Machine-learning estimates, not calculations

[ML-estimated r2SCAN] Si3N4 [P63/m], Se migration by the interstitial mechanism, β-phase, charge 0: migration barrier = 0.3 eV
[surrogate HSE06] zinc-blende GaAs, Si on Ga's site next to interstitial Li (remark: shallow levels aren't counted): E(+2/0) − E_VBM = 1.22 eV